Machine-learned estimates follow: all values approximate what the named method would give, and none is a calculation or measurement. Some random noise has been added.

System: a substitutional Re impurity complexed with a substitutional F impurity (Re(Si)–F(Si)) in silicon; functional: ML-predicted HSE; pairing energy (neutral pair from neutral constituents, positive means attraction): 2.3 eV.
At the ML-predicted r²SCAN level, the interfacial segregation energy (energy at the preferred interface site, taking the semiconductor interior as zero) for interstitial zirconium where GdSi2 meets Ge(111) (remark: an idealized interface) is -2.7 eV.
If ML-predicted HSE is used for Ge containing one zirconium atom in an interstitial position attached to a dopant-vacancy complex of composition Sb4V, the resulting trap binding energy (last interstitial only, all species neutral, positive if trapped) is 1.42 eV.
Note that the ML-predicted HSE binding energy (neutral defects, positive if bound) for C on Sn's site next to P on O's site in rutile SnO2 (P42/mnm) is 3.6 eV.
